# Estimates from a network trained on simulations for real and hypothetical materials (not first-principles results)

A (0001) slab of Mn₂TeS (R3̄m) was studied in ML-RPBE, where its RPBE ΔE_ads(*C) equals 4.0 eV.
The (110) surface of Pb2Ge3O8 (C2/m) (from the bulk band edges) was studied in ML-r2SCAN+rVV10, where its ionization energy equals 5.9 eV.
Within ML-r2SCAN+rVV10 with HSE06 band edges, Pm-3m BaMoO3(100) on Pm-3m CsHgF3(110) (remark: this method failed a lab check) is found to have a Schottky barrier to the conduction band of 0.0 eV.
Within ML-HSE06 hybrid DFT, Ta2CTeSb (P3m1) is found to have a predicted energy band gap of 0.0 eV.
OsSi(100) deposited on AlN(101̄0) was studied in ML-r2SCAN+rVV10 with HSE06 band edges, where its valence band offset (OsSi relative to AlN) equals 2.7 eV.
Within ML-r2SCAN+rVV10 with HSE06 band edges, Pb(001) in contact with Al-terminated LiAlO₂(101) is found to have a Schottky barrier to the conduction band of 3.0 eV.
Within ML-r2SCAN+rVV10 with HSE06 band edges, Pm-3m MgPd(110) on F-43m ZnS(111)A, fit 2 (remark: this method failed a lab check) is found to have a Schottky barrier to the conduction band of 1.5 eV.
The (211) surface of Gd2YTaO7 (I41/a) was studied in ML-r2SCAN meta-GGA, where its ionization energy equals 5.8 eV.